However they are worded, all statements below give machine-learned estimates of the named method's results, not calculations or measurements. Some random noise has been added.

Property: segregation energy per dopant atom; system: the antimony-on-Si substitution at the buried interface of Au (fcc)-covered Si(001) (remark: an idealized interface); surrogate r2SCAN value: -0.88 eV.
If you need the segregation energy per dopant atom for an extra chlorine atom between lattice sites at the Mo/Si(001) interface (remark: an idealized interface), surrogate r2SCAN gives -2.8 eV.
Based on surrogate r2SCAN, the segregation energy for a single vanadium interstitial at the Mo (bcc)/Si(110) interface (remark: an idealized interface) is estimated at -2.8 eV.
For the bulk-to-interface segregation energy of one beryllium atom in place of a host Ge atom located at the Ge(111)/Nb boundary (remark: an idealized interface), surrogate r2SCAN yields -0.7 eV.
Evaluating the segregation energy (best interface site versus semiconductor bulk, negative values favour pile-up) for nitrogen on a host lattice site at the interface that Si(001) forms with YSb (rock salt) (remark: an idealized interface) with surrogate r2SCAN gives -2.00 eV.
For one iron atom in an interstitial position at the interface between Pt2Sn3 and Si(110) (remark: an idealized interface), we find the surrogate r2SCAN interface segregation energy to be -1.5 eV.
For a single tin atom replacing Si at the interface that Si(111) forms with TiAl2 (remark: an idealized interface), the surrogate r2SCAN segregation energy is -0.6 eV.
Entry for the chlorine interstitial placed at the Hf3Ge2-on-Si(001) interface (remark: an idealized interface): surrogate r2SCAN best-site segregation energy (interface minus semiconductor interior) = about -3.70 eV.
Evaluating the dopant segregation energy (positive if the dopant prefers the semiconductor interior to every interface site) for an interstitial nickel atom where TiCu meets Ge(001) (remark: an idealized interface) with surrogate r2SCAN gives -2.6 eV.
For a single iron interstitial at the plane of contact between PdCu (relaxed from COD 9008813) and Ge(001) (remark: an idealized interface), we find the surrogate r2SCAN best-site segregation energy to be -2.37 eV.
Q: What is the surrogate r2SCAN segregation energy (dopant energy at the best interface site minus that inside the semiconductor) for an extra boron atom between lattice sites at the HfRh/Si(001) interface (remark: an idealized interface)? A: -3.0 eV.
Within the surrogate r2SCAN approximation, the bulk-to-interface transfer energy (dopant energy at the best interface site minus that in the semiconductor) for one hafnium atom in an interstitial position at the Hf2Ni/Si(001) interface (remark: an idealized interface) takes the value -3.22 eV.
Q: What is the surrogate r2SCAN minimum segregation energy (interface minus semiconductor interior, at the most favourable site) for one sulfur atom in place of a host Si atom at the interface of W on Si(110) (remark: an idealized interface)? A: -2.3 eV.
In surrogate r2SCAN, the interface segregation energy associated with the Co/Ge(110) interface with titanium at an interstitial site (remark: an idealized interface) is -3.05 eV.
In the surrogate r2SCAN description of the copper interstitial where YGa6 (relaxed from COD 1523759) meets Si(001) (remark: an idealized interface), the interfacial dopant segregation energy is about -1.0 eV.
Checked the surrogate r2SCAN interfacial dopant segregation energy for zirconium at an interstitial site at the interface between Ta2B and Si(111) (remark: an idealized interface) and got -3.2 eV.
